Estimated by a model fitted to DFT

ML-estimated HSE06 run on ceria (CeO2) (Fm-3m), Sb occupying one Ce site next to Mg at a site normally held by Ce finished: charge-neutral pair binding energy = 2.38 eV
surrogate HSE06 run on silicon, interstitial Cl next to interstitial Co finished: binding energy, neutral complex from neutral partners = 0.93 eV
ML-predicted r2SCAN run on TiN (Fm-3m), F migration by the vacancy mechanism, rock-salt, on Ti's site, paired with a vacancy of Ti finished: energy barrier for diffusion (excluding formation) = 3.79 eV
ML-HSE06 run on 4H-SiC, Sc_Si-N_i pair finished: energy released by the reaction Sc_Si(0) + N_i(+2) → Sc_Si–N_i(+2) = 1.35 eV
surrogate r2SCAN run on GaSb, vacancy-assisted Hf on Ga sites (with V_Ga), q = -4, zinc-blende finished: energy barrier for diffusion (excluding formation) = 2.08 eV
ML-estimated HSE06 run on HfO2 (Pca21), nearest-neighbour pair of W substituting for Hf and the Hf vacancy finished: binding energy of the neutral pair = 4.12 eV
estimated HSE06 run on wurtzite AlN (P63mc), Fe on Al's site next to interstitial Fe finished: binding energy (positive if they attract) (Fe_Al(-1) + Fe_i(+1) → Fe_Al–Fe_i(0)) = 1.42 eV
ML-estimated HSE06 run on rutile GeO2, vacancy of O next to interstitial Na (remark: shallow levels aren't counted) finished: depth of the +3/+1 level below the CBM = 1.72 eV
surrogate HSE06 run on rutile SnO2, Na on Sn's site next to interstitial Cl (remark: shallow levels aren't counted) finished: ε(+2/+1) above the valence band maximum = 0.07 eV
surrogate HSE06 run on cubic BN, substitutional P on the B site as a nearest neighbour of Ti substituting for B (remark: shallow levels aren't counted) finished: (0/-1) level measured from the valence band maximum = 4.95 eV
ML-HSE06 run on ZnO, In interstitial with charge +3, wurtzite finished: migration barrier = 1.15 eV
estimated HSE06 run on fluorite CaF2, Ge on Ca's site next to Sc on Ca's site finished: binding energy for Ge_Ca(-2) + Sc_Ca(0) → Ge_Ca–Sc_Ca(-2) = 0.97 eV
ML-estimated HSE06 run on monoclinic ZrO2 (P21/c), Mg at a site normally held by Zr with In substituting for Zr as its nearest neighbour finished: complex binding energy for total charge +1 = 0.79 eV
surrogate HSE06 run on hexagonal La2O3, one C atom in place of a host La atom immediately neighbouring the Ba_La substitutional defect (remark: shallow levels aren't counted) finished: (0/-4) level measured from the valence band maximum = 4.16 eV
surrogate r2SCAN run on LiTaO3, interstitial Y atom carrying total charge +3, rhombohedral finished: diffusion barrier = 2.88 eV
surrogate HSE06 run on β-Si3N4, C_N-Sn_Si pair (remark: shallow levels aren't counted) finished: +1/0 level, VBM-referenced = 1.29 eV